# Machine-learning estimates for materials that may not exist (not simulated directly)

[ML-DFT-r2SCAN] strontium barium tin nitride (SrBa3SnN4) (#8): Debye temperature = 239 K
[ML-r2SCAN+rVV10] barium rhodium oxide (Ba8RhO2) (#12), (101) surface: tensile surface stress averaged over directions = 0.07 N/m
[ML-r2SCAN shifted to the HSE06 gap] sodium calcium indium fluoride (NaCa2InF8) (#139): direct absorption at 589 nm = 0.0 per μm
[ML-r2SCAN+rVV10] Sr4Pt intermetallic (#64): mean sound speed = 1.76 km/s
[ML-DFT-r2SCAN] gallium molybdenum oxide (Ga6MoO12) (#148): vibrational free energy (1000 K) = -199 meV/atom
[ML-DFT-r2SCAN] VPd6In intermetallic (#123): elastic constant (C12) = 146 GPa
[ML-DFT-r2SCAN] lutetium tantalum oxide (LuTaO4) (#65), 300 K: frequency below which heat is carried (90%) = 210 cm-1
[ML-r2SCAN+rVV10] HgIn4P4S (#160): elastic constant (C11) = 115 GPa